# Predictions of a model fitted to DFT for real and hypothetical materials (not simulated directly)

crystal & space group & method & result \\
\hline
Mg4Al2As2P2O17 & P-1 & ML-r²SCAN & high-frequency dielectric constant 2.9 \\
Sr2OSe & P4/nmm & ML-HSE06 & high-frequency dielectric constant 4.2 \\
Ca6Ni5Se15 & P21 & ML-r2SCAN+U and HSE06 & high-frequency dielectric constant 9 \\
BaGa4O7 & Pnma & ML-HSE06 & high-frequency dielectric constant 3.1 \\
LaSc2N3 & Immm & ML-r²SCAN & high-frequency dielectric constant 10 \\
CsTeI & R3m & ML-HSE06+D3 & high-frequency dielectric constant 4.2 \\
Hg(NO3)I & Pnma & ML-r²SCAN & electronic contribution to the dielectric constant from r2SCAN 3.7 \\
Ba4Ca2Sc3Au3O18 & P63mc & ML-r²SCAN & high-frequency dielectric constant 4.9 \\
Y4MgAl6Si3O22 & C2 & ML-r²SCAN & electronic contribution to the dielectric constant from r2SCAN 3.2 \\
coulsellite (Na3CaMg3AlF14) & - & ML-HSE06 & high-frequency dielectric constant 1.9 \\
Rb3NbF8 & P63mc & ML-HSE06, on the structure from r2SCAN & ε∞ (HSE06) 2.1 \\
Zr9SiGe2O24 & P21/c & ML-r²SCAN & high-frequency dielectric constant 4.6 \\
Ag3PSe4 & P-43n & ML-r²SCAN & high-frequency dielectric constant 8 \\
HgGa2S4 & P-42m & ML-r²SCAN & high-frequency dielectric constant 6.1 \\
Ba2HfSi3Sb2O15 & C2 & ML-HSE06 & high-frequency dielectric constant 3.1 \\
CrSnGeO6 & P42nm & ML-r2SCAN+U and HSE06 & high-frequency dielectric constant 5.3 \\
Cs4Li3V2Se6S2 & P-1 & ML-HSE06 & high-frequency dielectric constant 4.1 \\
K2Sc2As2O & P1 & ML-r2SCAN and HSE06 & high-frequency dielectric constant 5.9 \\
PbPaTaO6 & Pna21 & ML-r²SCAN & high-frequency dielectric constant 5.1 \\
CaAgBr4 & P21/c & ML-HSE06 & high-frequency dielectric constant 4.8 \\
Zn3AsF3 & R-3c & ML-r²SCAN & electronic contribution to the dielectric constant from r2SCAN 4.8 \\
Na2(OH)I & P21/m & ML-r²SCAN & electronic contribution to the dielectric constant from r2SCAN 2.8 \\
Al7TcSeS11 & F-43m & ML-r2SCANh & high-frequency dielectric constant 6.4 \\
Fr10Bi2Sb3H5 & P1 & ML-r²SCAN & electronic contribution to the dielectric constant from r2SCAN 5.5 \\
Nb2GeSb4O16 & C2 & ML-r2SCAN+U and HSE06 & high-frequency dielectric constant 4.5 \\
Ca2TmNbO6 & Imm2 & ML-r²SCAN & electronic contribution to the dielectric constant from r2SCAN 4.1 \\
C14H10MnN6Ru & P-1 & ML-HSE06 & high-frequency dielectric constant 3.1 \\
NaAl5ON5H & C2/m & ML-r²SCAN & electronic contribution to the dielectric constant from r2SCAN 3.6 \\
Y2MnCr2CuO9 & C2 & ML-HSE06 & high-frequency dielectric constant 5.8 \\
CuZrO3 & P21/c & ML-HSE06 & high-frequency dielectric constant 4.9 \\
CaMn(CF3)2 & P42/nmc & ML-HSE06, on the structure from r2SCAN+U & high-frequency dielectric constant 2.1 \\
MgNiN4O12 & P1 & ML-HSE06 & high-frequency dielectric constant 2.4 \\